Rough figures, taken from calculations and perturbed at random

1. wurtzite GaN (P63mc), Be on Ga's site: approximate HSE06 (0/-) acceptor level above the valence band 0.28 eV
2. diamond cubic silicon (Fd-3m, no. 227), (C_Si–Zn_Si) defect complex: approximate HSE06 E_b (positive means attraction) for C_Si (q = 0) + Zn_Si (q = -1) → (C_Si–Zn_Si) (q = -1) 0.69 eV
3. cubic zinc sulphide (ZnS) (F-43m, no. 216), Ti_i diffusion, zinc-blende, charge state +1, unpaired electrons: 3: approximate r2SCAN (remark: If the spin changes on the way, to 1 unpaired electrons, the barrier in r2SCAN could be as low as 1.22 eV; If the spin changes on the way, to 1 unpaired electrons, the barrier in HSE06 could be as low as 1.34 eV) migration barrier for 3D percolation 1.57 eV
4. tetragonal STO, (Fe_Ti–Va_O) defect complex: approximate HSE06 (remark: sensitive to the host's soft mode; the perfect host can distort, which the reference lacks) (2+/+) double donor level above the valence band 1.03 eV
5. cubic yttrium aluminum garnet (Y3Al5O12) (Ia-3d, no. 230), diffusion of oxygen-site chlorine via oxygen vacancies, garnet, charge state +1: approximate r2SCAN (remark: At the highest saddle the closed shell isn't the lowest electronic state) migration barrier for 3D percolation 3.64 eV
6. monoclinic hafnia, (Lu_Hf–Y_Hf) defect complex: approximate HSE06 E_b (positive means attraction) for neutral defects 1.41 eV
7. alpha-quartz silicon dioxide, (N_O–Va_O) defect complex: approximate HSE06 (remark: N_O–v_O(+1) has rearranged away from the named sites; N_O–v_O(0) has rearranged away from the named sites) (+/0) donor level above the valence band 4.23 eV
8. theta-aluminum oxide, point defect Hf_Al: approximate HSE06 (0/-) acceptor level above the valence band 6.22 eV
9. zinc-blende InP (F-43m), C on P's site next to interstitial H: approximate HSE06 E_b (positive means attraction) for neutral defects 2.37 eV
10. wurtzite AlN (P63mc), C on N's site next to a vacancy of Al: approximate HSE06 (remark: C_N–v_Al(-4) may not be converged; C_N–v_Al can rearrange into a lower defect) (3-/4-) transition level above the valence band 5.03 eV
11. monoclinic ZrO2 (P21/c), Sc on Zr's site next to Ti on Zr's site: approximate HSE06 (remark: the host may rearrange around Sc_Zr–Ti_Zr(+2); the host may rearrange around Sc_Zr(+1)) E_b (positive means attraction) for Sc_Zr (q = +1) + Ti_Zr (q = +1) → (Sc_Zr–Ti_Zr) (q = +2) 0.2 eV
12. zinc-blende SiGe (F-43m), interstitial O next to interstitial O, an ordered alloy: approximate HSE06 E_b (positive means attraction) for O_i (q = 0) + O_i (q = 0) → (O_i–O_i) (q = 0) 0.68 eV